ML estimates for possibly hypothetical materials.

Q: What does ML-DFT-r2SCAN give for OsK₂O₄ in P-62m?
A: The electronic contribution to the dielectric constant from r2SCAN is 3.31.

Q: What does ML-r²SCAN and r²SCAN+rVV10 give for Tl2AgBr2Cl2 in Pmm2?
A: The optical dielectric constant is 5.81.